La$_{2}$SrBaO$_{6}$ (10$\bar{1}$3) surface (P$\bar{6}$m2)
functional: ML-r²SCAN
surface energy: 0.74 J/m2

BaMgAlSn2 (I-4m2), (100) surface
functional: ML-r²SCAN
E$_{vac}$ − E$_{F}$: 3.63 eV

WScBaRbO$_{6}$ (F$\bar{4}$3m)
functional: ML-HSE
high-frequency dielectric constant: 4.44

kravtsovite (Ag$_{2}$PdS), v$_\text{Ag}^{0}$, Ag-rich
functional: ML-r²SCAN
formation enthalpy: 0.36 eV

triclinic Hf15TcO32 (P1)
functional: ML-HSE
high-frequency dielectric constant: 4.43

Ni$_{2}$RhB$_{2}$ (101) surface (Pmmn)
functional: ML-r²SCAN
E$_{vac}$ − E$_{F}$: 4.95 eV

La2CuBeSb (C2/m)
functional: ML-r²SCAN+rVV10
E$_{f}$: -0.59 eV per atom

CsK2IBrF (P21/m)
functional: ML-r²SCAN+rVV10
hole effective mass: 3.5 m_0

Pd$_{10}$Bi$_{4}$Cu$_{4}$Ca$_{5}$ (101) surface (Fmmm)
functional: ML-r²SCAN
E$_{vac}$ − E$_{F}$: 3.82 eV

β-Ga$_{1.5}$In$_{0.5}$O$_{3}$/β-Ga$_{2}$O$_{3}$ heterostructure (substrate: β-Al$_{0.25}$Ga$_{1.75}$O$_{3}$(001))
functional: an ML model of a dielectric-dependent hybrid+SOC
remark: this method failed a lab check
E$_{v}$(β-In$_{0.5}$Ga$_{1.5}$O$_{3}$) - E$_{v}$(β-Ga$_{2}$O$_{3}$): 0.14 eV

YCaSrAsO$_{6}$ (P$\bar{1}$)
functional: ML-r²SCAN
ion-clamped dielectric constant (r²SCAN): 3.79

BiTa on amorphous SiO2
functional: ML-r²SCAN
remark: a learned potential made the glass
work of separation W$_{sep}$ without relaxation: 0.07 J/m2

As$_{3}$Au$_{12}$Cu (P4/mmm)
functional: ML-r²SCAN
E$_{f}$: 0.13 eV per atom

β-Ga$_{2}$O$_{3}$/β-AlGaO$_{3}$ heterostructure (substrate: β-Al$_{1.5}$Ga$_{0.5}$O$_{3}$($\bar{2}$01))
functional: an ML model of a dielectric-dependent hybrid+SOC
remark: this method failed a lab check
E$_{v}$(β-Ga$_{2}$O$_{3}$) - E$_{v}$(β-AlGaO$_{3}$): 0.22 eV

amorphous boron aluminum oxide (Al/(B+Al) = 0.36)
functional: ML-r²SCAN+rVV10
remark: a learned potential made the glass
elastic modulus (E): 60 GPa

Pt(111) on LaGaO3(010) (orthorhombic perovskite structure)
functional: ML-r²SCAN+rVV10 with HSE06 band edges
electron injection barrier: 3.34 eV

BaGa4O7 (Pnma)
functional: ML-r²SCAN
ε(0): 13.2

KLiSn2Te3 (P63mc)
functional: ML-r²SCAN
hole effective mass: 0.57 m_0

RhIr$_{2}$Sn$_{3}$Cu$_{3}$Co$_{3}$ (Cmcm)
functional: ML-r²SCAN
E$_{f}$: -0.04 eV per atom

MoSi3 on amorphous Al2O3
functional: ML-r²SCAN
remark: a learned potential made the glass
work of separation W$_{sep}$ without relaxation: 1.28 J/m2

La$_{0.5}$Bi$_{0.5}$Al$_{0.25}$Sc$_{0.75}$O$_{3}$/Pb$_{0.5}$Sr$_{0.5}$HfO$_{3}$ heterostructure (substrate: LaAlO$_{3}$(001))
functional: an ML model of a dielectric-dependent hybrid+SOC
remark: this method failed a lab check
E$_{c}$(Sr$_{0.5}$Pb$_{0.5}$HfO$_{3}$) - E$_{c}$(La$_{0.5}$Bi$_{0.5}$Al$_{0.25}$Sc$_{0.75}$O$_{3}$): 0.15 eV

In$_{2}$Zn$_{3}$H$_{6}$O$_{3}$ (R$\bar{3}$c)
functional: ML-r²SCAN
bulk modulus B: 51.2 GPa

Fe$_{10}$Sc$_{5}$Lu$_{9}$O$_{36}$ (P$\bar{1}$), v$_\text{O}$, in the growth that favours it most
functional: ML-r²SCAN with HSE06 band edges
remark: further charges may be stable
defect formation energy at mid-gap: 0.89 eV

Cu$_{2}$Co$_{5}$Ti$_{5}$ (C2/m)
functional: ML-r²SCAN
plasma energy ħω_p: 2.42 eV